Estimates, from a fitted model

Columns: ML-estimated linear thermal expansion coefficient [10⁻⁶/K]; ML-estimated average volume per atom [Å³ per atom]; ML-estimated indentation hardness [gigapascals]; ML-estimated thermal conductivity λ [W/(m K)]; ML-estimated melting point T_m [K]
Cs3La4Te2F11 is 20.4, 23, 2.52, 1.5, 1362
Pr-Zr-Ni compound PrZrNi4 is 11.8, 15.3, 6.4, 16, 1516
CaMn4Ni3O12 is 10.0, 9.5, 13.1, 4.3, 1694
Pb0.9Cd0.1Te is 20.6, 33, 0.430, 1.2, 1115
S6As is 26.9, 25, 0.54, 1.9, 444
Mg-Al-Ag compound MgAl4Ag3 is 20.0, 17.1, 3.42, 66, 953
SrAl4Se7 (strontium aluminum selenide) (Pc, #7) is 10.9, 25, 3.27, 0.8, 1416
Pt-Rh compound Pt0.79Rh0.21 is 9.0, 14.8, 0.81, 53, 1828
F0.96Au0.04 is 35.5, 14.7, 0.86, 2.0, 163
EuMnGe (europium manganese germanide) is 16.9, 23, 3.67, 2.9, 1394
AgAlSi2O6 is 5.8, 11.0, 11.5, 2.8, 1429
LaSi13 (lanthanum silicide) is 7.0, 19.3, 8.2, 21, 1260
Fe-Sn compound Fe5Sn2 is 15.0, 14.3, 3.59, 10, 1346
SrDy4V7O22 is 8.6, 12.0, 9.7, 2.0, 1859
AgLu(SO4)2 is 11.7, 12.8, 3.08, 1.5, 1069
CoP2O4 is 11.8, 12.8, 4.99, 3.6, 1013
CaCu3Ti3.59Co0.41O12 is 9.6, 10.1, 10.4, 3.1, 1781
TaI5 (tantalum iodide) is 31.1, 39, 0.88, 0.69, 659
Sr0.1Pr0.9B4 (strontium praseodymium boride) is 6.4, 10.9, 24.4, 36, 2899
BaFe2Ge2O8 is 7.1, 14.4, 5.5, 3.2, 1593
YbGd3Ta3AsO16 is 6.2, 12.6, 8.4, 3.1, 2039
Gd-Al-Pt compound GdAl3Pt5 is 10.1, 16.5, 6.4, 19, 1828
MgTiF6 (magnesium titanium fluoride) is 4.2, 13.9, 3.68, 5.4, 1194
S9P2Pb4 is 18.1, 24, 1.10, 0.78, 1070
Sr0.95Eu0.05 is 24.4, 55, 0.355, 12, 958
Ca2ZnO3 (calcium zinc oxide) is 12.6, 12.8, 5.6, 3.9, 1937
Pt0.91Rh0.09 is 9.1, 14.9, 0.92, 50, 1867
H10RhN2Cl5O is 27.9, 12.2, 1.30, 1.3, 501
SrTe2 (strontium telluride) is 17.6, 35, 1.71, 1.4, 1381
KGd(WSe4)2 is 16.8, 28, 1.68, 1.1, 1106
KGd(SO4)2 is 16.1, 13.1, 3.12, 2.6, 1116
Ge0.25Si0.75O2 (Cc, #9) is 13.6, 13.4, 9.5, 4.2, 1314